cubic Cu<sub>2</sub>IrGa (F-43m) | ML-r2SCAN meta-GGA | formation energy -0.2 eV per atom